Output of a DFT surrogate for materials that may not exist (not calculations)

When a film of Ag2BaGeS4(110) (I-42m) on BiNbO4(010) (Pnna) is calculated with ML-r2SCAN+rVV10 with HSE06 band edges, the valence band discontinuity ΔEv (positive if higher in the film) is 2.18 eV.

When R-3 MgPdF6(01-12) on R-3c Al2O3(0001) is calculated with ML-r2SCAN+rVV10 with HSE06 band edges, the valence band discontinuity ΔEv (positive if higher in the film) is -2.27 eV.

We ran ML-r2SCAN+rVV10 with HSE06 band edges on a film of Dy2O3(110) (Ia-3) on La2SiO5(010) (P21/c) (remark: 4f levels left out) and found that its valence band discontinuity ΔEv (positive if higher in the film) is 0.29 eV.

When R-3m RbLaO2(0001) on F-43m SiGe(110) is calculated with ML-r2SCAN+rVV10 with HSE06 band edges, the valence band discontinuity ΔEv (positive if higher in the film) is -0.57 eV.

We ran ML-r2SCAN+rVV10 with HSE06 band edges on Fm-3m Xe(111) on F-43m InP(111)B, fit 2 and found that its valence band discontinuity ΔEv (positive if higher in the film) is -3.31 eV.

When P63mc BeO(11-20) on Imma MgB7(010) is calculated with ML-r2SCAN+rVV10 with HSE06 band edges, the valence band discontinuity ΔEv (positive if higher in the film) is -4.53 eV.

When Fm-3m CaF2(110) on Pm-3m BaSnO3(100) is calculated with ML-r2SCAN+rVV10 with HSE06 band edges, the valence band discontinuity ΔEv (positive if higher in the film) is -2.74 eV.

We ran ML-r2SCAN+rVV10 with HSE06 band edges on a film of YSF(10-10) (P63/mmc) on ScAlN2(010) (Pmc21) [wurtzite (10-10)] and found that its valence band discontinuity ΔEv (positive if higher in the film) is -0.99 eV.